{"formula": "La5Pb2Ge2 (lanthanum lead germanide)", "sg": "Cmce, orthorhombic", "case": "(010) face", "xc": "ML-r²SCAN", "surface energy [J/m²]": 0.79}
{"formula": "CaY8MgSi6O26", "sg": "P3", "case": "(0001) surface", "xc": "ML-r²SCAN", "ionization potential [eV]": 5.64}
{"formula": "CoNiP", "sg": "P-62m", "xc": "ML-HSE06", "predicted band gap [eV]": 0.00}
{"formula": "ScHf3S6 (scandium hafnium sulfide)", "sg": "C2/m, monoclinic", "case": "(131) face", "xc": "ML-r²SCAN", "work function [eV]": 3.78}
{"formula": "La2Sc6Ga2AgMo3", "sg": "C2/m, monoclinic", "xc": "ML-r²SCAN", "plasma frequency [eV]": 2.11}
{"formula": "NaCaP (sodium calcium phosphide)", "sg": "P-62m, hexagonal", "case": "point defect P_Na, in the growth limit that most favours this defect", "xc": "ML-r²SCAN with HSE06 band edges", "remark": "further charges may be stable", "formation energy with Fermi level in mid gap [eV]": 1.78}
{"formula": "P42/mnm SnO2(101) on top of Ia-3 AgSbF6(100)", "xc": "ML-r²SCAN+rVV10 with HSE06 band edges", "valence offset (film less substrate) [eV]": -0.23}
{"formula": "intermetallic Y2Ca3In3", "sg": "Pmmm, orthorhombic", "xc": "ML-r²SCAN+rVV10", "shear modulus [GPa]": 26.7}
{"formula": "Sc3SnN (scandium tin nitride)", "sg": "Cmmm, orthorhombic", "xc": "ML-r²SCAN", "formation energy [eV per atom]": -1.25}
{"formula": "a-Si0.9Dy0.1O1.19N0.51 on GaN", "xc": "ML-r²SCAN with hybrid band edges", "remark": "a learned potential made the glass; this method failed a lab check; 4f levels left out", "electron barrier [eV]": 3.16}
{"formula": "Li3Al2Ge2 (lithium aluminum germanide)", "sg": "Immm, orthorhombic", "xc": "ML-r²SCAN", "resistivity at 300 K [μΩ cm]": 21.2}
{"formula": "SrCrSnAs2", "sg": "R-3m", "xc": "ML-r²SCAN", "bulk modulus [GPa]": 53}
{"formula": "Li2Ta4Ge2SO18", "sg": "P21/c, monoclinic", "xc": "ML-r²SCAN+U", "formation energy [eV per atom]": -2.54}
{"formula": "ML h-BN supported on Mo(110)", "xc": "ML-r²SCAN+rVV10 with HSE06 band edges", "remark": "this method failed a lab check", "electron barrier [eV]": 2.07}
{"formula": "ScRhW3O12 (scandium rhodium tungsten oxide)", "sg": "R-3, rhombohedral", "xc": "ML-r²SCAN", "remark": "without LO-TO splitting", "highest zone-center phonon frequency [cm⁻¹]": 1030}
{"formula": "Pm-3m ScPt(110) grown on P63/mcm Sc5Ge3(10-10), fit 2", "xc": "ML-r²SCAN+rVV10", "remark": "this method failed a lab check", "work of separation [J/m²]": 2.68}
{"formula": "interface of NaTaO3 with BiAlO3, (001) orientation, at the in-plane lattice constant of NaTa0.75Nb0.25O3", "xc": "an ML model of a dielectric-dependent hybrid + spin-orbit coupling", "remark": "this method failed a lab check", "hole barrier from the first layer into the second [eV]": -0.95}
{"formula": "P-3m1 CaO2H2(0001) on top of P21/m Ta2S5(001)", "xc": "ML-r²SCAN+rVV10 with HSE06 band edges", "valence offset (film less substrate) [eV]": 0.18}
{"formula": "Tl(0001)/Sr-terminated SrHfO3(101) (orthorhombic perovskite structure)", "xc": "ML-r²SCAN+rVV10", "remark": "this method failed a lab check", "work of separation [J/m²]": 0.60}
{"formula": "SiGe2Se3S3", "sg": "P-1, triclinic", "xc": "ML-r²SCAN+rVV10, quasi-harmonic to first order", "mean linear thermal expansion at 300 K by r2SCAN [10⁻⁶/K]": 14.8}
{"formula": "amorphous Ge25Sb9Te55Se11", "xc": "ML-HSE06", "remark": "a learned potential made the glass", "predicted gap without tail states [eV]": 1.33}
{"formula": "CsLiO", "sg": "I4/mmm", "xc": "ML-HSE06", "predicted band gap [eV]": 3.41}
{"formula": "GaAs0.3125Sb0.6875/CdS0.0625Se0.9375 on GaSb(001)", "xc": "ML-HSE06 + spin-orbit coupling", "remark": "this method failed a lab check", "electron barrier from the first layer into the second [eV]": -0.30}
{"formula": "BaPr2ZnO5 (barium praseodymium zinc oxide)", "sg": "I4/mcm, tetragonal", "xc": "ML-r²SCAN", "hole mass [m_e]": 1.51}